Estimated by a model fitted to DFT

compound; symmetry; system; method; result
m-zirconium(IV) oxide; -; Ta–Cr defect pair (Ta(Zr)–Cr(i)); ML-HSE; binding energy ((Ta(Zr)–Cr(i))′ formed from Ta(Zr)^{×} + Cr(i)′, positive = bound) 0.5 eV
carbon (C); Fd-3m, #227; Co–H defect pair (Co(C)–H(i)); ML-predicted HSE; binding energy ((Co(C)–H(i))^{×} formed from Co(C)^{×} + H(i)^{×}, positive = bound) 2.12 eV
anatase (titanium(IV) oxide); -; Lu–F defect pair (Lu(Ti)–F(i)); ML-HSE; binding energy ((Lu(Ti)–F(i))^{×} formed from Lu(Ti)^{×} + F(i)^{×}, positive = bound) 0.82 eV
diamond cubic elemental silicon; -; Te–Fe defect pair (Te(Si)–Fe(i)); ML-HSE; binding energy ((Te(Si)–Fe(i))^{×} formed from Te(Si)^{×} + Fe(i)^{×}, positive = bound) 0.43 eV
α-Al2O3; R-3c; Cu on Al's site next to Sc on Al's site; surrogate HSE; binding energy ((Cu(Al)–Sc(Al))′ formed from Cu(Al)′ + Sc(Al)^{×}, positive = bound) 0.23 eV
boron monoarsenide (BAs); F-43m, #216; interstitial Si (Si(i)) diffusion, zinc-blende, 1- charge state; ML-estimated r²SCAN; migration barrier 1.4 eV
yttrium oxide fluoride (YOF); R-3m, #166; interstitial Ti (Ti(i)) diffusion, rhombohedral, 4+ charge state; ML-estimated r²SCAN; migration barrier 1.96 eV
β-Si3N4; P63/m; Ag on Si's site next to O on N's site; ML-HSE; binding energy ((Ag(Si)–O(N))^{×} formed from Ag(Si)′ + O(N)^{•}, positive = bound) 1.99 eV